compound & space group & method & remark & result \\
\hline
trigonal SnS2(0001)/cubic SrTiO3(110), lattice match 2 & - & ML-r2SCAN+rVV10 & this method failed a lab check & work of separation W_sep 0.29 J/m2 \\
In10H6Si2O2 & C2/c & ML-HSE06 & - & estimated electronic band gap 0.00 eV \\
film of rhombohedral Bi2Te3(0001) on α-Mg3Sb2(0001), lattice match 2 & - & ML-r2SCAN+rVV10 with HSE06 band edges & - & band offset VBM(Bi2Te3) − VBM(Mg3Sb2) -1.16 eV \\
crystalline Zr3WC4 on an a-HfO2 substrate, with 7 interfacial O atoms per nm² & - & ML-r2SCAN & a learned potential made the glass; this method failed a lab check & effective work function 3.87 eV \\
Zr24Sc3Zn4In3Fe6 & P3m1 & ML-r2SCAN & - & B0 98 GPa \\
KPbFeOF6 & P1 & ML-HSE06 & - & electronic part of the relative permittivity (εel) 2.52 \\
RhNO3 & No. 8 & ML-r2SCAN & - & effective mass of holes 2.66 m₀ \\
LaAu2SbSe4 & No. 12 & ML-HSE06 & - & estimated electronic band gap 0.97 eV \\